Estimates, from a fitted model

# ML-estimated transverse sound velocity [km/s]; ML-estimated Debye temperature [kelvin]; ML-estimated coefficient of thermal conductivity [W/(cm K)]
Bi2Ir3W15O15 is 2.17 275 0.0379
intermetallic Y6NiBi2 is 2.08 213 0.0282
Ta3Si (tantalum silicide) is 2.71 283 0.125
Ca2SO4 (#70) is 3.24 435 0.0302
Be2SnO4 (beryllium tin oxide) is 4.44 670 0.139
BaLa2Te4 (barium lanthanum telluride) is 1.87 175 0.0091
N1.96S0.04 is 1.19 123 0.0171
K2SbS3 (P21/c) is 1.74 184 0.0108